Machine-learning estimates, not calculations

compound, case, functional, result
wurtzite GaN, F_N substitutional defect paired with the N interstitial at nearest-neighbour distance, ML-estimated HSE06, binding energy (positive if they attract) (F_N(+2) + N_i(0) → F_N–N_i(+2)) 0.75 eV
silicon, Au on the Si site paired with a Zn_Si substitution, estimated HSE06, binding energy of the complex formed via Au_Si(0) + Zn_Si(-1) → Au_Si–Zn_Si(-1) 1.61 eV
ferroelectric orthorhombic HfO2, nearest-neighbor pair of Sn on the Hf site and N at an O site, ML-predicted HSE06, binding energy of the -1 complex 0.34 eV